Estimates, from a fitted model

For each compound: ML-estimated unit-cell parameter a [Å]; ML-estimated enthalpy of formation ΔH_f [eV/atom]; ML-estimated bulk modulus B [GPa]
K2HfCl6 (Fm-3m) | 9.8 -2.3 16
I1 O1 Pt1 (P4/nmm, tetragonal) | 4.03 -0.34 52
Al2 Ba3 Ge3 O12 (Ia$\bar{3}$d, cubic) | 11.4 -2.9 120
Al1 F6 Mg1 Rb1 (Fd$\bar{3}$m, cubic) | 8.6 -3.8 65
Cu$_{0.3}$In$_{0.7}$Cr$_2$Se$_4$ (Fd$\bar{3}$m, cubic) | 11.2 -0.67 73
Ba1 Cl3 Rb1 (P6$_3$/mmc, hexagonal) | 6.08 -2.7 20
Fe$_{1.8}$Ni$_{0.2}$P (P$\bar{6}$2m, hexagonal) | 7.1 -0.50 170
Mg5Ge0.7P0.3B2 (I4/mcm) | 9.3 -0.23 71
AlW4Se4S4 (F-43m) | 9.7 -0.76 100
Er$_{10}$RuAl$_{2.91}$B$_{0.09}$ (P6$_3$/mmc, hexagonal) | 9.4 -0.35 62
Nd$_3$Al$_5$O$_{12}$ garnet | 11.9 -3.6 180
As2 Pd1 Tm2 (P6$_3$mc, hexagonal) | 4.61 -1.4 90
Ta0.92Sc0.08Al3 (I4/mmm) | 3.90 -0.32 130
K0.53Na0.47MgF3 (Pm-3m) | 4.73 -3.6 71
Ge1 N4 Si1 Sr2 (I$\bar{4}$, tetragonal) | 6.4 -1.1 130
LiSi2BiO6 (P4mm) | 7.2 -2.5 72